Neural-network predictions for possibly hypothetical materials

ML-r2SCAN predicts that Sr2CuWO6 (I4/m) (at 300 K) has a lattice thermal conductivity κ_pure of isotopically pure material of 2.57 W/(m K).
an ML model of a dielectric-dependent hybrid + SOC gives the β-Al0.75In0.5Ga0.75O3–β-Ga1.75Al0.25O3 heterointerface (substrate: β-In0.25Ga1.75O3(010)) (remark: this method failed a lab check) a valence-band edge of β-Al0.75In0.5Ga0.75O3 above that of β-Al0.25Ga1.75O3 of -0.03 eV.
ML-r2SCAN+rVV10 gives Sr2OF2 (C2/m, #12) an enthalpy of formation of -3.66 eV atom⁻¹.
ML-r2SCAN+rVV10 predicts that Y8CAs3Se3 (R-3m) has a compression modulus of 80 GPa.